Surrogate-model predictions

## α-Al2O3 (R-3c), Al vacancy and one Ta atom in place of a host Al atom side by side
estimated HSE06 results
remark: shallow levels aren't counted
(-1/-2) level measured from the valence band maximum: 6.01 eV

## monoclinic HfO2 (P21/c), nearest-neighbor pair of a Cr_i interstitial and a Co atom at an interstitial site
estimated HSE06 results
remark: shallow levels aren't counted
E(0/-1) − E_VBM: 4.77 eV

## wurtzite BeO, nearest-neighbor pair of W in place of one Be atom and Ge substituting for Be
ML-estimated HSE06 results
remark: shallow levels aren't counted
+1/0 charge-state transition energy above the VBM: 5.7 eV

## Si-I, nearest-neighbor pair of an As atom occupying a Si site and an Ag_Si substitution
ML-predicted HSE06 results
remark: shallow levels aren't counted
(+1/0) level measured from the valence band maximum: 0.32 eV